# Neural-network predictions for materials that may not exist

InGaAs$_{2}$ (001) (P$\bar{4}$m2) [zincblende (100)] on a BaTiO$_{3}$ (100) (P4mm) substrate
functional: ML-r²SCAN+rVV10 with HSE06 band edges
valence offset (film less substrate): 2.7 eV

Sb (0001) (R$\bar{3}$m)/TiSe (10$\bar{1}$0) (P6$_{3}$/mmc)
functional: ML-r²SCAN+rVV10
remark: this method failed a lab check
work of separation: 0.5 J/m²

Sr2PdGe [P21/m]
functional: ML-r²SCAN
estimated band gap: 0.0 eV

(0001) TiScO$_{3}$ surface [R$\bar{3}$]
functional: ML-r²SCAN
surface energy: 1.4 J/m²

TiB$_{2}$ (0001) (P6/mmm)/Ca$_{3}$AsN (100) (Pnma)
functional: ML-r²SCAN+rVV10
remark: this method failed a lab check
work of separation: 1.8 J/m²

amorphous In$_{19}$S$_{81}$
functional: ML-r²SCAN with HSE06's shift
remark: a learned potential made the glass; this method failed a lab check
estimated Tauc gap: 1.9 eV

Ge₈LiRb₇ [#205]
functional: ML-r²SCAN+rVV10
shear modulus: 8 GPa

Ca7Ga5 [C2/m], (10-1) surface
functional: ML-r²SCAN
work function: 2.8 eV

(010) Ga$_{6}$Ni$_{7}$Cr$_{6}$ surface [C222]
functional: ML-r²SCAN
surface energy: 1.8 J/m²

ZnBe$_{2}$F$_{6}$ [Cmce]
functional: ML-r²SCAN
estimated band gap: 6.5 eV

Imm2 Cu2SnTe3(010) on Fm-3m CeO2(111)
functional: ML-r²SCAN+rVV10 with HSE06 band edges
remark: this method failed a lab check
electron barrier: 0.8 eV

RbTlCdI6 [C222]
functional: ML-r²SCAN+rVV10
hole mass: 1.8 m_e

CuIn$_{3}$Al$_{2}$Ca$_{2}$ [P4/mnc]
functional: ML-r²SCAN
shear modulus: 35 GPa

Mg$_{7}$Sc$_{3}$C$_{2}$ [R$\bar{3}$m]
functional: ML-r²SCAN
resistivity at 300 K: 13 μΩ cm

two-layer Nb$_{2}$Te slab
functional: ML-r²SCAN+rVV10
remark: this method failed a lab check
work of separation: 0.52 J/m²

NaCl (110) (Fm$\bar{3}$m)/Na$_{2}$AgSb (110) (F$\bar{4}$3m), fit 2
functional: ML-r²SCAN+rVV10
remark: this method failed a lab check
work of separation: 0.5 J/m²

amorphous 64Ta$_{2}$O$_{5}$–36Y$_{2}$O$_{3}$ (mol%)
functional: ML-r²SCAN with HSE06's shift
remark: a learned potential made the glass; this method failed a lab check
estimated Tauc gap: 4.9 eV

Ga$_{4}$V$_{8}$CN$_{3}$ [P$\bar{3}$m1]
functional: ML-GGA-PBEsol
shear modulus: 118 GPa

C1 Cu1 K2 O7 P1 [C2/c, monoclinic]
functional: ML-r²SCAN
mean electron mass: 13 electron masses

NaMgAsO4·6H2O [Pmn21]
functional: ML-r²SCAN+rVV10
hole mass: 18 m_e

C$_{32}$H$_{30}$S$_{2}$ [P$\bar{1}$]
functional: ML-r²SCAN
bulk modulus: 10 GPa

BaPdS$_{2}$ (110) (Cmcm)/Ba$_{3}$V$_{2}$O$_{8}$ (0001) (R$\bar{3}$m)
functional: ML-r²SCAN+rVV10
remark: this method failed a lab check
work of separation: 0.7 J/m²

NiCaBaO$_{4}$ [P2$_{1}$/m]
functional: ML-HSE
electronic permittivity: 4.1

C-ended Ti$_{3}$AlC (001) covered by Tl (0001)
functional: ML-r²SCAN+rVV10
remark: this method failed a lab check
work of separation: 1.4 J/m²